Approximate values from a learned model for known or invented materials:

compound & space group & case & functional & unrelaxed defect formation energy [eV] \\
\hline
Nb2O5 (niobium(V) oxide) & Pnma, No. 62 & neutral O vacancy defect, O-rich limit & ML-r2SCAN+rVV10 & 5.6 \\
BeAs & Pbca, No. 61 & neutral Be vacancy defect, Be-rich limit & ML-r2SCAN & 1.84 \\
Rb2SnSi3O9 & P63/m & neutral O vacancy, O-rich & ML-r2SCAN & 6.1 \\
VMgO3 & I4/m, No. 87 & neutral O vacancy defect, O-rich limit & ML-r2SCAN & 5.6 \\
Mg2Si5N8 & Cc, No. 9 & neutral N vacancy defect, N-rich limit & ML-r2SCAN & 5.5 \\
BiPdTa6 & Cmcm, No. 63 & neutral Bi vacancy defect, Bi-rich limit & ML-r2SCAN & 2.30 \\
PdBaIO6 & C2, No. 5 & neutral O vacancy defect, O-rich limit & ML-r2SCAN & 2.25 \\
Sn7Mn2O6 & C2/m, No. 12 & neutral O vacancy defect, O-rich limit & ML-r2SCAN & 4.11 \\
YLu6Sn8Sb2Mo7 & Cm, No. 8 & neutral Sn vacancy defect, Sn-rich limit & ML-r2SCAN+rVV10 & 3.19 \\
Bi2P2S6 & P21/c, No. 14 & neutral S vacancy defect, S-rich limit & ML-r2SCAN & 1.68 \\
Ta2Co & I4/mcm & neutral Ta vacancy, Ta-rich & ML-r2SCAN & 4.22 \\
Ba6MgZr(BO3)6 & R-3 & neutral Zr vacancy, Zr-rich & ML-r2SCAN & 17.4 \\
NiBr2 (nickel(II) bromide) & P42/mnm, No. 136 & neutral Br vacancy defect, Br-rich limit & ML-r2SCAN & 3.18 \\
AlCoGe & Pnma, No. 62 & neutral Al vacancy defect, Al-rich limit & ML-r2SCAN & 2.19 \\
CaNi7O12 & Im-3 & neutral Ca vacancy, Ca-rich & ML-r2SCAN+U & 10.2 \\
IIrO5 & P-1 & neutral I vacancy, I-rich & ML-r2SCAN & 6.6 \\
ScO2Li & Fm-3m, No. 225 & neutral Sc vacancy defect, Sc-rich limit & ML-r2SCAN & 16.1 \\
NbTaMg2N6 & Pnma, No. 62 & neutral N vacancy defect, N-rich limit & ML-r2SCAN & 1.32 \\
TaCoSi & Pnma & neutral Si vacancy, Si-rich & ML-r2SCAN & 4.66 \\
Co2Y2C3 & C2/m, No. 12 & neutral Y vacancy defect, Y-rich limit & ML-r2SCAN & 4.82 \\
BaSn2(OH)6 & R-3 & neutral O vacancy, O-rich & ML-r2SCAN & 5.2 \\
Ga3V2 & P-3m1, No. 164 & neutral Ga vacancy defect, Ga-rich limit & ML-r2SCAN & 2.12 \\
Hf2Sr5N6 & P-1, No. 2 & neutral Sr vacancy defect, Sr-rich limit & ML-r2SCAN & 6.0 \\
RhMo & Pmma, No. 51 & neutral Rh vacancy defect, Rh-rich limit & ML-r2SCAN & 3.36 \\